Estimates for ideal, clean interfaces

orthorhombic Y3Ge5(001)/fcc Pd(110) interface; ML-predicted r2SCAN+rVV10; ideal work of separation (W_sep) 4.06 J/m²
tetragonal Zr3Te(100)/tetragonal InBi(001) interface; ML-predicted r2SCAN+rVV10; ideal work of separation (W_sep) 1.94 J/m²
fcc Pt(100)/cubic Li2S(110) interface; ML-predicted r2SCAN+rVV10 (remark: this method failed a lab check: work of separation); ideal work of separation (W_sep) 1.83 J/m²
cubic Laves phase HfMo2(111)/L12 VIr3(110) interface; ML-predicted r2SCAN+rVV10; ideal work of separation (W_sep) 5.94 J/m²
hexagonal SrAg5(10-10)/rhombohedral Ca2PI(0001) interface; ML-predicted r2SCAN+rVV10 (remark: this method failed a lab check: work of separation); ideal work of separation (W_sep) 0.38 J/m²
trigonal Tm2O2S(0001)/cubic YNiBi(110) interface; ML-predicted r2SCAN+rVV10; ideal work of separation (W_sep) 1.42 J/m²
Pm-3m TbZn(100) on I-42d SiO2(110); ML-predicted r2SCAN+rVV10 (remark: this method failed a lab check: work of separation); ideal work of separation (W_sep) 3.26 J/m²
tetragonal BiOBr(001)/spinel MgIn2S4(100) interface; ML-predicted r2SCAN+rVV10; ideal work of separation (W_sep) 0.18 J/m²
bcc Cs(111)/rhombohedral SrSn2As2(0001) interface; ML-predicted r2SCAN+rVV10; ideal work of separation (W_sep) 0.51 J/m²
hexagonal ScB2(10-11)/hcp Os(0001) interface; ML-predicted r2SCAN+rVV10; ideal work of separation (W_sep) 4.26 J/m²
cubic LaPt2(111)/tetragonal YSi2(001) interface; ML-predicted r2SCAN+rVV10; ideal work of separation (W_sep) 2.93 J/m²
Ga(010) on a MoN(0001) (δ-MoN structure) substrate; ML-predicted r2SCAN+rVV10 (remark: this method has passed no lab check, and failed one on pairs that react); separation work 2.15 J/m²